Machine-learning estimates, not calculations

According to ML-predicted r2SCAN+rVV10, β-W (110) on V₂GaC (0001) has a separation work of 5.47 J m⁻².

At the ML-predicted r2SCAN+rVV10 level, NiAl (110) deposited on Ta-ended TaN (0001) (tungsten carbide type) (remark: this method has passed no lab check, and failed one on pairs that react) shows an ideal work of separation (W_sep) of 4.71 J m⁻².

At the ML-predicted r2SCAN+rVV10 level, fcc Co (100) on Cu₃TaS₄ (100) (remark: this method failed a lab check: work of separation) shows a separation work of 1.9 J m⁻².

According to ML-predicted r2SCAN+rVV10, Ti₆Ge₅ (010) on LaCuO₃ (112̄0) has a separation work of 5.04 J m⁻².

According to ML-predicted r2SCAN+rVV10, P63/m Ti3Se4(10-10) on R-3m SrZrN2(10-14) (remark: this method failed a lab check: work of separation) has a separation work of 1.6 J m⁻².

According to ML-predicted r2SCAN+rVV10, Pm-3m AuZn(100) on Pm-3m MgPd(110) has a separation work of 2.41 J m⁻².

According to ML-predicted r2SCAN+rVV10, YPt₃ (110) on hexagonal GaN (112̄0) (remark: this method failed a lab check: work of separation) has a separation work of 2.58 J m⁻².

At the ML-predicted r2SCAN+rVV10 level, Y₂C₃ (110) on Rb₂PtCl₆ (110) (remark: this method failed a lab check: work of separation) shows a separation work of 2.15 J m⁻².

At the ML-predicted r2SCAN+rVV10 level, Mo₂B (211) on Te (101̄0) (remark: this method failed a lab check: work of separation) shows a separation work of 2.43 J m⁻².

At the ML-predicted r2SCAN+rVV10 level, YRh₂ (111) on HfPdSn (100) (remark: this method failed a lab check: work of separation) shows a separation work of 3.24 J m⁻².

At the ML-predicted r2SCAN+rVV10 level, Pd₃Sn (110) on SrTiO₃ (100) (remark: this method failed a lab check: work of separation) shows a separation work of 1.48 J m⁻².

According to ML-predicted r2SCAN+rVV10, CoPt (001) on ScAl₃N₄ (010) [wurtzite (11-20)] (remark: this method failed a lab check: work of separation) has a separation work of 2.33 J m⁻².